# ML estimates for real and hypothetical materials

compound; space group; case; functional; remark; result
Sr2PrLuO5; P2_1, no. 4; (001) surface plane; ML-DFT (r2SCAN); 4f levels left out; VBM depth below vacuum 4.3 eV
ThMoAs; P-62m, no. 189; -; ML-DFT (r2SCAN); -; average linear thermal expansivity at room temperature 8 10⁻⁶/K
amorphous W59Al38O3 at 2.909 g/cm³; -; -; ML-r2SCAN+rVV10; a learned potential made the glass; formation energy relative to the pure elements 0.3 eV/atom
Ra5Si3Sn2As12; Pbam, no. 55; As on the Sn site (As_Sn); ML-r2SCAN+rVV10 with HSE06 band edges; further charges may be stable; trap level Et − Ev (+/0) 0.7 eV